Surrogate-model predictions

| Formula | Functional | Remark | Result |
|---|---|---|---|
| orthorhombic Na2PtO2 (001) grown on cubic YNiBi (100) | surrogate r²SCAN+rVV10 | - | interface separation energy 1.17 J/m² |
| Pnma PtSi(101) on P-3m1 ZrTe2(0001) | surrogate r²SCAN+rVV10 | - | interface separation energy 0.73 J/m² |
| P6222 TaGe2(10-10) on I4/mmm Ba2SnO4(001) | surrogate r²SCAN+rVV10 | this method failed a lab check: work of separation | interface separation energy 1.65 J/m² |
| P-6m2 TaN(10-10) on I-4 Cu2ZnSnS4(100) | surrogate r²SCAN+rVV10 | this method failed a lab check: work of separation | interface separation energy 0.62 J/m² |
| Fm-3m Ir(111) on P63/mmc K3Bi(0001) | surrogate r²SCAN+rVV10 | this method failed a lab check: work of separation | interface separation energy 1.36 J/m² |
| bct In (001) grown on hexagonal WS2 (0001) | surrogate r²SCAN+rVV10 | this method failed a lab check: work of separation | interface separation energy 0.37 J/m² |
| orthorhombic FeAl6 (111) grown on cubic Mo3Ge (100) | surrogate r²SCAN+rVV10 | - | interface separation energy 3.71 J/m² |
| hexagonal Nd (0001) grown on rhombohedral YI3 (0001) | surrogate r²SCAN+rVV10 | this method failed a lab check: work of separation | interface separation energy 0.64 J/m² |
| Pmn21 Ag3PS4(100) on P63mc CdS(10-10) | surrogate r²SCAN+rVV10 | - | interface separation energy 0.71 J/m² |
| cubic Co2MnGa (111) grown on tetragonal MoSi2 (110) | surrogate r²SCAN+rVV10 | - | interface separation energy 4.25 J/m² |
| Pm-3m VTc(100) on Fd-3m ZnCr2O4(100) | surrogate r²SCAN+rVV10 | this method failed a lab check: work of separation | interface separation energy 4.03 J/m² |
| hexagonal Ta2AlC (0001) grown on trigonal Ti3O (10-11) | surrogate r²SCAN+rVV10 | - | interface separation energy 4.5 J/m² |
| orthorhombic Y3Ge4 (001) grown on α-Ga (001) | surrogate r²SCAN+rVV10 | - | interface separation energy 1.64 J/m² |
| Tl (0001) coating on NiGe (011) | surrogate r²SCAN+rVV10 | this method has passed no lab check, and failed one on pairs that react | work of interfacial separation per unit area 1.36 J/m² |
| orthorhombic ZrTe5 (010) grown on CsCl-type YbPd (110) | surrogate r²SCAN+rVV10 | - | interface separation energy 1.32 J/m² |
| P63/mmc NbSe2(0001) on Pm-3n Mo3Si(100) | surrogate r²SCAN+rVV10 | - | interface separation energy 2.18 J/m² |
| P4/mmm MnPd(001) on Pm-3m Pd3Sn(111) | surrogate r²SCAN+rVV10 | - | interface separation energy 3.11 J/m² |
| Ca(111) on N-ended Ta2N(0001) (ε-Fe2N structure) | surrogate r²SCAN+rVV10 | this method has passed no lab check, and failed one on pairs that react | work of interfacial separation per unit area 2.62 J/m² |
| hcp Er (0001) grown on orthorhombic Nb2C (201) | surrogate r²SCAN+rVV10 | - | interface separation energy 3.65 J/m² |
| orthorhombic Rh2S3 (001) grown on cubic ZnGa2O4 (110) | surrogate r²SCAN+rVV10 | - | interface separation energy 1.34 J/m² |
| rhombohedral LaAlO3 (10-14) grown on cubic PbF2 (110) | surrogate r²SCAN+rVV10 | - | interface separation energy 1.24 J/m² |
| orthorhombic Sr2SnS4 (010) grown on cubic Rb2Te (110) | surrogate r²SCAN+rVV10 | - | interface separation energy 0.56 J/m² |
| γ-Ni (100) grown on cubic perovskite RbCaF3 (100) | surrogate r²SCAN+rVV10 | this method failed a lab check: work of separation | interface separation energy 0.6 J/m² |
| hexagonal Nb3S4 (10-10) grown on orthorhombic CuSbS2 (001) | surrogate r²SCAN+rVV10 | this method failed a lab check: work of separation | interface separation energy 1.23 J/m² |